{"formula": "CuIn₄Nb₅O₂₀", "sg": "P1̄", "case": "evaluated at temperature T = 300 K", "xc": "ML-r2SCAN", "isotopically pure lattice thermal conductivity [W/(m K)]": 3.9}
{"formula": "Cd₂SbAlSeS₃", "sg": "P1", "xc": "ML-r2SCAN", "mean lattice thermal conductivity with one isotope of each element at 300 K by the Boltzmann equation in r2SCAN [W/(m K)]": 2.26}
{"formula": "Tb₄Si₃S₁₂", "sg": "P2₁/c", "case": "evaluated at temperature T = 300 K", "xc": "ML-r2SCAN", "isotopically pure lattice thermal conductivity [W/(m K)]": 0.87}
{"formula": "Na₃Bi₂ScTe₆", "sg": "C2/m", "case": "evaluated at temperature T = 300 K", "xc": "ML-r²SCAN+rVV10", "isotopically pure lattice thermal conductivity [W/(m K)]": 1.15}
{"formula": "Hg₂BeS₃", "sg": "Cmc2₁", "xc": "ML-r2SCAN", "mean lattice thermal conductivity with one isotope of each element at 300 K by the Boltzmann equation in r2SCAN [W/(m K)]": 0.89}
{"formula": "Ba₂VSe₄", "sg": "P2₁/m", "case": "evaluated at temperature T = 300 K", "xc": "ML-r²SCAN+rVV10", "isotopically pure lattice thermal conductivity [W/(m K)]": 0.89}
{"formula": "InGa₇Hg₄Se₁₂", "sg": "P2₁", "xc": "ML-r²SCAN+rVV10", "mean lattice thermal conductivity with one isotope of each element at 300 K by the Boltzmann equation in r2SCAN [W/(m K)]": 0.58}
{"formula": "FeV(PS4)2F2", "sg": "P-1", "case": "at 300 K", "xc": "ML-r²SCAN+U", "isotopically pure lattice thermal conductivity [W/(m K)]": 2.72}
{"formula": "Li₂ZnPbSe₄", "sg": "Pc", "xc": "ML-r²SCAN+rVV10", "mean lattice thermal conductivity with one isotope of each element at 300 K by the Boltzmann equation in r2SCAN [W/(m K)]": 3.5}
{"formula": "ZnAlLaSe₄", "sg": "P4₂/mmc", "case": "evaluated at temperature T = 300 K", "xc": "ML-r2SCAN", "isotopically pure lattice thermal conductivity [W/(m K)]": 3.06}
{"formula": "ScNbNi2Sn2", "sg": "R3m", "xc": "ML-r²SCAN+rVV10", "mean lattice thermal conductivity with one isotope of each element at 300 K by the Boltzmann equation in r2SCAN [W/(m K)]": 13.6}
{"formula": "Li2PbZrF8", "sg": "C2", "case": "at 300 K", "xc": "ML-r2SCAN", "isotopically pure lattice thermal conductivity [W/(m K)]": 1.18}
{"formula": "Ag2MoSe4", "sg": "I-42m", "case": "at 300 K", "xc": "ML-r²SCAN+rVV10", "isotopically pure lattice thermal conductivity [W/(m K)]": 1.54}
{"formula": "Ba₅Te₃Se₂O₂₀", "sg": "Pbcn", "xc": "ML-r2SCAN", "mean lattice thermal conductivity with one isotope of each element at 300 K by the Boltzmann equation in r2SCAN [W/(m K)]": 0.82}
{"formula": "ScGeTe₄", "sg": "P1̄", "xc": "ML-r²SCAN+rVV10", "mean lattice thermal conductivity with one isotope of each element at 300 K by the Boltzmann equation in r2SCAN [W/(m K)]": 1.18}
{"formula": "YSeF (yttrium fluoroselenide)", "sg": "P4/nmm", "case": "evaluated at temperature T = 300 K", "xc": "ML-r2SCAN", "isotopically pure lattice thermal conductivity [W/(m K)]": 4.7}
{"formula": "Na₃CrV₂O₉", "sg": "P2₁", "case": "evaluated at temperature T = 300 K", "xc": "ML-r²SCAN+U", "isotopically pure lattice thermal conductivity [W/(m K)]": 1.13}
{"formula": "FeO(OH)", "sg": "Cm", "case": "at 300 K", "xc": "ML-r²SCAN+U", "isotopically pure lattice thermal conductivity [W/(m K)]": 16.3}
{"formula": "Cs4EuFe3O8", "sg": "P42/ncm", "case": "at 300 K", "xc": "ML-r²SCAN+U", "isotopically pure lattice thermal conductivity [W/(m K)]": 1.67}
{"formula": "Sc₂Sn₂O₅", "sg": "C2/c", "case": "evaluated at temperature T = 300 K", "xc": "ML-r2SCAN", "isotopically pure lattice thermal conductivity [W/(m K)]": 4.2}
{"formula": "RaCu3O4", "sg": "Cmmm", "case": "at 300 K", "xc": "ML-r2SCAN", "isotopically pure lattice thermal conductivity [W/(m K)]": 5.0}
{"formula": "LiInSeS", "sg": "Pmc2₁", "xc": "ML-r²SCAN+rVV10", "mean lattice thermal conductivity with one isotope of each element at 300 K by the Boltzmann equation in r2SCAN [W/(m K)]": 7.1}
{"formula": "Li₄TlF₇", "sg": "F4̄3m", "case": "evaluated at temperature T = 300 K", "xc": "ML-r2SCAN", "isotopically pure lattice thermal conductivity [W/(m K)]": 3.8}
{"formula": "SrNd2Ga2O7", "sg": "Cc", "case": "at 300 K", "xc": "ML-r2SCAN", "isotopically pure lattice thermal conductivity [W/(m K)]": 2.75}
{"formula": "DyZn₆Cr₄Mo₃O₂₂", "sg": "P1̄", "case": "evaluated at temperature T = 300 K", "xc": "ML-r²SCAN+U", "isotopically pure lattice thermal conductivity [W/(m K)]": 5.0}
{"formula": "Na₆AlTe₃As₅", "sg": "P6₃/m", "xc": "ML-r2SCAN", "mean lattice thermal conductivity with one isotope of each element at 300 K by the Boltzmann equation in r2SCAN [W/(m K)]": 0.52}
{"formula": "Be₅PtTe₆", "sg": "P4̄m2", "case": "temperature: 300", "xc": "ML-r2SCAN", "mean lattice thermal conductivity with one isotope of each element at 300 K by the Boltzmann equation in r2SCAN [W/(m K)]": 33}
{"formula": "BiCr₂Se₄", "sg": "P4/nnc", "xc": "ML-r²SCAN+rVV10", "mean lattice thermal conductivity with one isotope of each element at 300 K by the Boltzmann equation in r2SCAN [W/(m K)]": 3.5}
{"formula": "Mg₂GeO₄ (magnesium orthogermanate)", "sg": "Imma", "xc": "ML-r2SCAN", "mean lattice thermal conductivity with one isotope of each element at 300 K by the Boltzmann equation in r2SCAN [W/(m K)]": 21.3}
{"formula": "Sr₃Ca₃Mn₂Ge₄", "sg": "I4̄2m", "xc": "ML-r2SCAN", "mean lattice thermal conductivity with one isotope of each element at 300 K by the Boltzmann equation in r2SCAN [W/(m K)]": 1.55}
{"formula": "RbLiSc2O4", "sg": "P63/mmc", "case": "temperature: 300", "xc": "ML-r²SCAN+rVV10", "mean lattice thermal conductivity with one isotope of each element at 300 K by the Boltzmann equation in r2SCAN [W/(m K)]": 8.9}
{"formula": "Li₂Se₂O₇", "sg": "P1̄", "case": "evaluated at temperature T = 300 K", "xc": "ML-r2SCAN", "isotopically pure lattice thermal conductivity [W/(m K)]": 1.90}